Estimates, from a fitted model

ML-estimated band gap [eV]
ZrTe2O8 = 3.45
SrSe2O7 = 4.62
CdBiSe1.32S0.68Br = 1.62
RbAsSrO4 = 5.34
LiO6Pr2Sb (P21/c, #14) = 4.35
In0.16Ga1.84HgSe4 = 1.90
AgNbNa2S4 = 2.64
Ba3Fe2P4O16 = 2.63
YCu3S0.3Se2.7 = 1.06
Ru3P2O9 (P4bm, #100) = 1.03
Sn0.15Te0.13Pb0.87Se0.85 = 0.13
Zn8Ce15N25 = 1.67
Ag4AlNb3Na6S14 = 2.21
Si0.08B0.92As = 1.66
Mg0.558Ni0.372Zn2.022Ga0.048O3 (P63mc) = 3.46
CsSn0.07Si0.93Br3 = 2.55